Q: What does ML-r²SCAN give for Sc4Ni3Ga (space group Amm2)?
A: The density of states at the Fermi level is 0.67 per eV per atom.